Machine-learning estimates, not calculations

crystal  symmetry  case  functional  result
wurtzite GaN  -  complex of a Sr atom occupying a Ga site and Te on the N site  ML-estimated HSE06  neutral binding energy 3.21 eV
monoclinic HfO2  P21/c  one Be atom in place of a host Hf atom adjacent to Al substituting for Hf  ML-predicted HSE06  binding energy at E_F = mid-gap -0.03 eV
2H-AlN  -  single N interstitial and substitutional Mn on the Al site side by side  ML-predicted HSE06  binding energy evaluated at the conduction band's bottom -0.81 eV
4H-SiC  -  Bi on the Si site paired with Sc in place of one Si atom  ML-predicted HSE06  binding energy for Bi_Si(+1) + Sc_Si(-1) → Bi_Si–Sc_Si(0) 0.43 eV
m-ZrO2  -  nearest-neighbour pair of Ti at a site normally held by Zr and Ti occupying one Zr site  ML-estimated HSE06  binding energy at E_F = mid-gap 0.11 eV
diamond cubic Si  Fd-3m  one In atom in place of a host Si atom and substitutional Ti on the Si site side by side  ML-HSE06  energy lowering upon pairing, In_Si(0) + Ti_Si(0) + h⁺ → In_Si–Ti_Si(+1) 0.5 eV
rutile SnO2  -  I_O substitution paired with a V_Sn vacancy  ML-HSE06  binding energy (positive if they attract) (I_O(+3) + v_Sn(0) → I_O–v_Sn(+3)) 5.45 eV
α-quartz SiO2  P3221  P_Si-Li_i pair  ML-predicted HSE06  binding energy (positive if they attract) (Fermi level at mid-gap) -1.33 eV
SiGe, ordered as zinc blende (the real alloy is random)  -  N at a site normally held by Ge and the Ag-on-Si substitution side by side  ML-HSE06  charge-conserving binding energy for Ag_Si(0) + N_Ge(0) → Ag_Si–N_Ge(0) 1.67 eV
germanium  -  P substituting for Ge and the Zn_Ge substitutional defect side by side  ML-predicted HSE06  binding energy (positive if they attract) (Fermi level at the conduction band's bottom) 0.9 eV
bixbyite In2O3  -  interstitial Co beside substitutional I on the O sublattice  ML-estimated HSE06  fixed-charge binding energy for I_O(+1) + Co_i(+1) → I_O–Co_i(+2) -0.33 eV
Hf0.5Zr0.5O2 in hafnia's polar orthorhombic form, with Hf and Zr in alternate (001) planes  -  Mn on Hf's site next to N on O's site  ML-predicted HSE06  charge-conserving binding energy for Mn_Hf(0) + N_O(+4) → Mn_Hf–N_O(+4) 1.72 eV